# Surrogate-model predictions for materials that may not exist

* Cs3(NH3)4F3 in I-43d, V_F[0] center, F-rich: ML-DFT-r2SCAN defect formation energy 5.11 eV
* Ge2O2N in Immm: ML-DFT-r2SCAN bulk modulus 161 GPa
* SiO2/HfO2 (amorphous, oxide dipole layer with Ho/W = 50/50): ML-DFT-r2SCAN (remark: a learned potential made the glass; this method failed a lab check; the HfO2 is largely crystalline) threshold shift -0.187 V
* ScRu4Ge3 in I4/mmm: ML-DFT-r2SCAN phonon-limited resistivity at 300 K 6.7 μΩ cm
* KMo(AsO4)2 in C2/m: ML-r2SCAN+U and HSE06 static permittivity 11.7
* Ni2ZnGe3 in R3m: ML-DFT-r2SCAN estimated band gap 0.00 eV
* hexagonal Cr2AlC(0001) on a rhombohedral Al2O3(0001) substrate: ML-r2SCAN+rVV10 (remark: this method failed a lab check) work of separation 1.84 J/m²
* CaZrGeO5 in P-1, Mn_Zr center: ML-r2SCAN with HSE06 band edges (remark: further charges may be stable) transition level above valence band (0/-1) 2.79 eV
* MgZnSe2 in Pna21, (010) surface: an ML model of the study of adsorption in HSE06 (starting from r2SCAN's structures) adsorption energy of CO by HSE06 -0.38 eV
* ScCu on top of AlN(10-10): ML-r2SCAN with HSE06 band edges (remark: this method failed a lab check) electron barrier 2.48 eV
* Ra6La2Ga4O15 in P2/c: ML-G0W0 with spin-orbit coupling estimated band gap 5.45 eV
* NbAu4Zn in P4/mmm: ML-DFT-r2SCAN shear modulus 33.5 GPa
* CuGeAsS in R3m, Ni_S center: ML-r2SCAN with HSE06 band edges (remark: further charges may be stable) transition level above valence band (+1/0) 0.11 eV
* rhombohedral Ga2O3(0001)/HfO2(010) [Pbca] heterostructure: ML-r2SCAN+rVV10 with HSE06 band edges valence offset (film less substrate) 0.15 eV
* melt-quenched amorphous Ge19Te57Se24: ML-r2SCAN+rVV10 (remark: a learned potential made the glass) Young's modulus 17.6 GPa
* Cs2SrHgBi2 in Pmc21, Sn on Bi's site: ML-r2SCAN+rVV10 with HSE06 band edges (remark: further charges may be stable) transition level above valence band (0/-1) 0.30 eV
* Fm-3m PtIn2(110) on I-42d CuBSe2(110): ML-r2SCAN+rVV10 with HSE06 band edges (remark: this method failed a lab check) electron barrier 1.47 eV
* Ge/Si0.03125Ge0.96875 heterojunction, (001) orientation, at the in-plane lattice constant of ZnSe: ML-HSE06 with spin–orbit coupling (remark: this method failed a lab check) hole barrier from the first layer into the second 0.01 eV
* CrRhCo2 in P4/mmm: ML-DFT-r2SCAN estimated band gap 0.00 eV
* amorphous HfO2 with a Ni3La metal gate: ML-DFT-r2SCAN (remark: a learned potential made the glass; this method failed a lab check) effective work function 3.50 eV
* Re2O7 (perrhenic anhydride) in P2_1/c, (100) face: ML-DFT-PBEsol surface energy 0.06 J/m2
* Ca2HfN in Cmcm, V_Ca[0] center, Ca-rich: ML-DFT-r2SCAN defect formation energy 1.86 eV
* Al2SnS in I-42d, (110) surface: ML-DFT-r2SCAN ionization energy 4.97 eV
* LaAlO3/NaSbO3 heterojunction, (001) orientation, at the in-plane lattice constant of CaZrO3: an ML model of a dielectric-dependent hybrid with spin–orbit coupling (remark: this method failed a lab check) hole barrier from the first layer into the second 0.64 eV